A fitted model's guesses

[ML-r²SCAN] Ca7AgAu4 in Cm: formation energy from the elements = -0.62 eV atom⁻¹
[ML-r²SCAN] Ga₄In₂O₉ in P-3c1: r2SCAN-BTE orientationally averaged lattice thermal conductivity at 300 K in the isotopically pure limit = 6.9 W/m-K
[ML-r2SCAN+rVV10 with HSE06 band edges] tetragonal ZrO₂(001) on top of HoN(100) (remark: 4f levels left out): valence band offset E_v(ZrO₂) − E_v(HoN) = -3.23 eV
[ML-HSEsol] Mg2CdTiSe4 in Pmn21: electronic contribution to the dielectric constant = 5.34
[an ML model of the study of adsorption in HSE06+D4 (starting from r2SCAN+rVV10's structures)] Rh2NiS4 in C2/m, (001) surface: E_ads(H) from HSE06+D4 = -0.43 eV
[ML-r2SCAN+rVV10] amorphous B46Ba31Si23 oxide (remark: a learned potential made the glass): modulus of elasticity = 44.5 GPa
[ML-r2SCAN, quasi-harmonic to first order] pentavanadium octasulfide (V₅S₈) in C2/m: α_V/3 at 300 K (r2SCAN) = 11.6 ×10⁻⁶ K⁻¹
[ML-r²SCAN] Ba₉Sr₂Ca₁₀Y₃ in C2: plasma frequency = 1.13 eV
[ML-r2SCAN with HSE06's shift] YHfZrON glass (28.8 at.% Y, 9.7 at.% Hf, 3.8 at.% Zr, 32.3 at.% O and 25.4 at.% N) (remark: a learned potential made the glass; this method failed a lab check): predicted optical band gap E_g from the Tauc plot = 3.23 eV
[ML-r²SCAN] tin zinc germanium oxide glass (Sn₀.₃₉Zn₀.₃Ge₀.₃₁O₁.₇) (remark: a learned potential made the glass): dielectric constant κ (static) = 12.4
[ML-r²SCAN] Ti₂GeO₆ in P422: electronic contribution to the dielectric constant = 4.99
[ML-r²SCAN] Sc₅Pb₃Ge in C2/m, (60-1)-oriented surface: work function = 3.85 eV
[ML-r2SCAN+rVV10] barium silicon strontium oxide glass (Ba₀.₅₃Si₀.₃₆Sr₀.₁₁O₁.₃₆) (remark: a learned potential made the glass): modulus of elasticity = 49.9 GPa
[ML-r²SCAN] S dissolved in Au at 450 K: grain-boundary segregation free energy ΔG_seg = -0.71 eV
[ML-r²SCAN] Ge-Se-As glass (34 at.% Se and 23 at.% As, balance Ge) (remark: a learned potential made the glass): dielectric constant κ (static) = 19.0
[ML-r²SCAN] Ta4ZnC3 in P63/mmc, (11-20) surface: work function = 3.74 eV
[ML-r²SCAN] Cu₁₀Ga₇ in C2/m, (001)-oriented surface: γ_surf = 1.07 J/m^2
[ML-PBE0] CaZrBr6 in R-3: static ε_r = 7.6
[ML-r²SCAN] Cu₃Pt₂ in P-1: bulk modulus K = 202 GPa
[ML-HSE06 with spin–orbit coupling] InGaAs (In content 87.5%)/In₀.₈₁₂₅Al₀.₁₈₇₅P₀.₇₅Sb₀.₂₅ heterostructure, coherently strained to (001)-oriented InAs (remark: this method failed a lab check): conduction band offset E_c(In₀.₈₁₂₅Al₀.₁₈₇₅P₀.₇₅Sb₀.₂₅) − E_c(In₀.₈₇₅Ga₀.₁₂₅As) = 0.62 eV
[ML-r2SCAN+rVV10, quasi-harmonic to first order] CaScBi in P4/nmm: α_V/3 at 300 K (r2SCAN) = 14.1 ×10⁻⁶ K⁻¹
[ML-r2SCAN+rVV10 with HSE06 band edges] Cu(001) on MgF₂(100): n-type Schottky barrier height = 2.56 eV
[ML-r²SCAN] PtBe/ZrO₂ interface (remark: a learned potential made the glass): work of separation with slabs frozen at the interface geometry = 2.68 J/m^2
[ML-r²SCAN] double perovskite Ca₂InTaO₆: electronic contribution to the dielectric constant = 4.14